B2CLa (Pbam)
functional: ML-DFT (LDA)
formation energy from the elements: -0.50 eV atom⁻¹

AgCa2Mg2 (Cmc21)
functional: ML-DFT-r2SCAN
formation energy from the elements: -0.16 eV atom⁻¹

Na3Os2Sb5 (Pm-3m)
functional: ML-DFT-r2SCAN
formation energy from the elements: -0.05 eV atom⁻¹

K3Al2H9 (P63/mmc)
functional: ML-DFT-r2SCAN
formation energy from the elements: -0.30 eV atom⁻¹